Estimated by a model fitted to DFT

Q: What does ML-estimated r2SCAN+rVV10 give for Fd-3m LaMg2(110) on Pm-3m SmRh(110)?
A: The ideal work of separation is 2.25 J/m2.

Q: What does ML-estimated r2SCAN+rVV10 give for P4/mmm FePt(001) on Cmcm ScGe(010)?
A: The ideal work of separation is 3.85 J/m2.

Q: What does ML-estimated r2SCAN+rVV10 give for a film of Re(0001) [P6₃/mmc] on InGaN₂(010) [Pmc2₁] [wurtzite (10-10)] (remark: this method failed a lab check: work of separation)?
A: The ideal work of separation is 2.65 J/m2.

Task: estimate the ML-estimated r2SCAN+rVV10 result for a film of Zr₅Al₃C(0001) [P6₃/mcm] on Sr₂NI(0001) [R-3m] (remark: this method failed a lab check: work of separation).
Answer: ideal work of separation 0.84 J/m2